These calculated values have been blurred a little, so none is exact

formula & case & functional & transition level above valence band (+3/+2) [eV] \\
\hline
wurtzite GaN & extra, interstitial N atom & approximate HSE06 & 0.58 \\